Rough figures, taken from calculations and perturbed at random

When the nearest-neighbour pair of the C-on-O substitution and an extra H atom between lattice sites in monoclinic HfO2 (space group P21/c) is calculated with approximate HSE06, the energy of the -1/-3 transition below the conduction band bottom is 0.36 eV.
When a single Ta atom replacing Hf and a vacancy on the Zr sublattice side by side in Hf0.5Zr0.5O2 in hafnia's polar orthorhombic form, with Hf and Zr in alternate (001) planes is calculated with approximate HSE06 (remark: Ta_Hf–v_Zr(+1) can rearrange into a lower defect; the host may rearrange around Ta_Hf–v_Zr(+1); Ta_Hf–v_Zr can rearrange into a lower defect; v_Zr(0) can rearrange into a lower defect; the host may rearrange around v_Zr(0); v_Zr can rearrange into a lower defect), the binding energy when E_F lies at the host's own trapped hole's level is 0.55 eV.
We ran approximate HSE06 on Si_int [+2] in GaSb (space group F-43m) (zinc-blende) and found that its migration enthalpy (in all three dimensions) is 1.03 eV.
When a nearest-neighbor pair of Hf at a Si site and C replacing a Si atom in β-Si3N4 is calculated with approximate HSE06, the binding energy (positive if they attract) (C_Si(-2) + Hf_Si(-1) → C_Si–Hf_Si(-3)) is 2.16 eV.
We ran approximate HSE06 on N substituting for O and C on the O sublattice on neighbouring sites in α-quartz SiO2 (remark: C_O–N_O(+3) may not be converged; the host may rearrange around C_O–N_O(+3)) and found that its +3/+1 thermodynamic level (from VBM) is 1.09 eV.
We ran approximate HSE06 on the first-neighbour pair formed by the Pt-on-Si substitution and interstitial H in diamond cubic Si (space group Fd-3m) and found that its complex binding energy for total charge -1 is 1.49 eV.
When a B_Si substitution next to an extra, interstitial H atom in 3C-SiC is calculated with approximate HSE06, the equilibrium binding energy at mid-gap is 2.27 eV.
When Cd on Ga's site next to a vacancy of P in cubic GaP is calculated with approximate HSE06, the 0/-1 level below the conduction band minimum is 0.73 eV.
We ran approximate HSE06 on the first-neighbour pair formed by one Zr atom in place of a host La atom and one Si atom in place of a host La atom in A-type La2O3 (remark: the host may rearrange around Si_La–Zr_La(0); a level of Zr_La(0) may be missing) and found that its binding energy with pair and constituents neutral is 0.94 eV.
When O substituting for N paired with interstitial H in BN (space group F-43m) is calculated with approximate HSE06, the neutral-state association energy is 3.97 eV.
We ran approximate HSE06 on C on Al's site next to Si on Al's site in corundum (Al2O3) (remark: C_Al–Si_Al(-3) has rearranged away from the named sites; the host may rearrange around C_Al–Si_Al(-3); the host may rearrange around C_Al(-3)) and found that its binding energy (positive if they attract) (C_Al(-3) + Si_Al(0) → C_Al–Si_Al(-3)) is 4.17 eV.
When B on Ga's site next to C on N's site in hexagonal GaN is calculated with approximate HSE06, the binding energy (positive if they attract) (B_Ga(0) + C_N(0) → B_Ga–C_N(0)) is 0.53 eV.
When a Si atom occupying a Zr site next to interstitial F in monoclinic ZrO2 (space group P21/c) is calculated with approximate HSE06 (remark: some electrons of Si_Zr–F_i(-3) may be the host's own; Si_Zr–F_i can rearrange into a lower defect), the energy of the -1/-3 transition below the conduction band bottom is -0.26 eV.
When the C_S-O_S complex in 2H-MoS2 (space group P63/mmc) is calculated with approximate HSE06 (remark: C_S–O_S(0) has its parts in two layers; C_S–O_S(-1) has its parts in two layers), the position of the 0/-1 level above the VBM is 0.35 eV.
When O at a site normally held by As in the first coordination shell of Zn substituting for Ga in zinc-blende GaAs is calculated with approximate HSE06, the pair binding energy for a Fermi level at the valence band's top is 0.94 eV.
We ran approximate r2SCAN on Mg atom at an interstitial site carrying total charge +2 in germanium and found that its migration barrier (in all three dimensions) is 0.71 eV.